Learned estimates of DFT results for real and hypothetical materials (not simulated directly):

When 1L h-BN in contact with IrO2 (110) is calculated with ML-r²SCAN+rVV10 with HSE06 band edges (remark: this method failed a lab check), the Schottky barrier height for electrons is 3.95 eV.
When 1L Sb2Te3 in contact with Bi (0001) is calculated with ML-r²SCAN+rVV10 with HSE06 band edges (remark: this method failed a lab check), the Schottky barrier height for electrons is -0.25 eV.
We ran ML-r²SCAN+rVV10 with HSE06 band edges on 1L MoS2 in contact with V (100) (remark: this method failed a lab check) and found that its Schottky barrier height for electrons is 1.20 eV.
We ran ML-r²SCAN+rVV10 with HSE06 band edges on 1L SnS in contact with CoSi2 (111) (remark: this method failed a lab check) and found that its Schottky barrier height for electrons is 1.32 eV.
We ran ML-r²SCAN+rVV10 with HSE06 band edges on 1L PdSe2 in contact with Ta (110) (remark: this method failed a lab check) and found that its Schottky barrier height for electrons is 1.17 eV.
When 1L ZrNCl in contact with Co (0001) is calculated with ML-r²SCAN+rVV10 with HSE06 band edges (remark: this method failed a lab check), the Schottky barrier height for electrons is 0.24 eV.
When 1L InSe in contact with Ni (100) is calculated with ML-r²SCAN+rVV10 with HSE06 band edges (remark: this method failed a lab check), the Schottky barrier height for electrons is 0.58 eV.
When 1L arsenene in contact with VTe2 is calculated with ML-r²SCAN+rVV10 with HSE06 band edges (remark: this method failed a lab check), the Schottky barrier height for electrons is 1.19 eV.
We ran ML-r²SCAN+rVV10 with HSE06 band edges on 1L TiS3 in contact with Pd (110) (remark: this method failed a lab check) and found that its Schottky barrier height for electrons is 0.35 eV.
We ran ML-r²SCAN+rVV10 with HSE06 band edges on 1L WSSe (Se side down) in contact with Pd (100) (remark: this method failed a lab check) and found that its Schottky barrier height for electrons is 1.25 eV.
When 1L SnS in contact with NiAl (110) is calculated with ML-r²SCAN+rVV10 with HSE06 band edges (remark: this method failed a lab check), the Schottky barrier height for electrons is 0.99 eV.
We ran ML-r²SCAN+rVV10 with HSE06 band edges on 1L GaSe in contact with Sn (100) (remark: this method failed a lab check) and found that its Schottky barrier height for electrons is 0.86 eV.
We ran ML-r²SCAN+rVV10 with HSE06 band edges on monolayer GeS on ZrSiTe (remark: this method failed a lab check) and found that its Schottky barrier height for electrons is 1.72 eV.
When 1L h-BN in contact with NbN (100) is calculated with ML-r²SCAN+rVV10 with HSE06 band edges (remark: this method failed a lab check), the Schottky barrier height for electrons is 1.30 eV.
When 1L WSe2 in contact with Mo (110) is calculated with ML-r²SCAN+rVV10 with HSE06 band edges (remark: this method failed a lab check), the Schottky barrier height for electrons is 0.74 eV.
We ran ML-r²SCAN+rVV10 with HSE06 band edges on monolayer BiOBr on TiS2 (remark: this method failed a lab check) and found that its Schottky barrier height for electrons is 1.07 eV.
We ran ML-r²SCAN+rVV10 with HSE06 band edges on 1L ZrS2 in contact with Sb (0001) (remark: this method failed a lab check) and found that its Schottky barrier height for electrons is 0.25 eV.
We ran ML-r²SCAN+rVV10 with HSE06 band edges on 1L TiS3 in contact with Nb2CS2 (remark: this method failed a lab check) and found that its Schottky barrier height for electrons is 0.84 eV.
We ran ML-r²SCAN+rVV10 with HSE06 band edges on 1L ZrNCl in contact with Zn (0001) (remark: this method failed a lab check) and found that its Schottky barrier height for electrons is 0.20 eV.
We ran ML-r²SCAN+rVV10 with HSE06 band edges on monolayer antimonene on Ti(0001) (remark: this method failed a lab check) and found that its Schottky barrier height for electrons is 0.84 eV.
We ran ML-r²SCAN+rVV10 with HSE06 band edges on monolayer SnSe on HfSiS (remark: this method failed a lab check) and found that its Schottky barrier height for electrons is 1.30 eV.
When 1L InSe in contact with ZrTe2 is calculated with ML-r²SCAN+rVV10 with HSE06 band edges (remark: this method failed a lab check), the Schottky barrier height for electrons is 0.95 eV.
We ran ML-r²SCAN+rVV10 with HSE06 band edges on monolayer SnS on Rh(100) (remark: this method failed a lab check) and found that its Schottky barrier height for electrons is 0.62 eV.
We ran ML-r²SCAN+rVV10 with HSE06 band edges on 1L InSe in contact with Ag (111) (remark: this method failed a lab check) and found that its Schottky barrier height for electrons is 0.14 eV.